Task: estimate the ML-r2SCAN + SOC result for K2SrHg2W2O14 (space group C2/c).
Answer: valence-band spin splitting 0.00 meV

Q: What does ML-r2SCAN + SOC give for K3Pb2US6 (space group P-1)?
A: The valence-band spin splitting is 0.00 meV.

Task: estimate the ML-r2SCAN + SOC result for OsOCl2 (space group C2/m).
Answer: valence-band spin splitting 0.00 meV

Q: What does ML-r2SCAN + SOC give for S15H13F (space group Cc)?
A: The valence-band spin splitting is 0.21 meV.

Task: estimate the ML-r2SCAN + SOC result for Rb2SnIBr5 (space group I4mm).
Answer: valence-band spin splitting 0.01 meV

Q: What does ML-r2SCAN + SOC give for BaAl2Sb2O7 (space group R32)?
A: The valence-band spin splitting is 0.38 meV.

Task: estimate the ML-r2SCAN + SOC result for K2NiPd2O6 (space group C2/m).
Answer: valence-band spin splitting 0.00 meV

Q: What does ML-r2SCAN + SOC give for BaAgScSe3 (space group P-1)?
A: The valence-band spin splitting is 0.00 meV.

Q: What does ML-r2SCAN + SOC give for C15H14AtO (space group Cc)?
A: The valence-band spin splitting is 5.48 meV.

Q: What does ML-r2SCAN + SOC give for MgCl2 (space group Pbca)?
A: The valence-band spin splitting is 0.00 meV.

Task: estimate the ML-r2SCAN + SOC result for CsSr2Ca4I15 (space group I41md).
Answer: valence-band spin splitting 0.05 meV

Task: estimate the ML-r2SCAN + SOC result for AgBiMo2O8 (space group C2/m).
Answer: valence-band spin splitting 0.00 meV

Task: estimate the ML-r2SCAN + SOC result for Co(NH3)6(SeCN)Cl2 (space group C2/m).
Answer: valence-band spin splitting 0.00 meV

Q: What does ML-r2SCAN + SOC give for Rb6PuMg2Re2H23 (space group P2_1)?
A: The valence-band spin splitting is 7.44 meV.

Task: estimate the ML-r2SCAN + SOC result for C8H8N2O2 (space group P-1).
Answer: valence-band spin splitting 0.00 meV

Task: estimate the ML-r2SCAN + SOC result for CsK3Zn2Sn2 (space group Pm).
Answer: valence-band spin splitting 0.32 meV